Estimates, from a fitted model

Columns: ML-estimated volume modulus [GPa]; ML-estimated ΔH_f [eV/atom]; ML-estimated highest phonon frequency ω_max [cm⁻¹]; ML-estimated total thermal conductivity [W/mK]
Mo0.7Hf0.3: 210 -0.08 317 60
Sr3S7Ir2 [Ccce]: 70 -1.36 380 2.02
Ta0.94Nb0.06C0.994: 340 -0.74 624 49.8
HoO2: 180 -3.39 786 5.2
Na2MgF4: 58 -3.41 518 4.94
La0.75Dy0.25Sb2Au0.97: 77 -0.81 158 12.3
CSiZr2: 160 -0.94 579 29.0
TiV2O7 [#205]: 55 -2.60 1015 4.18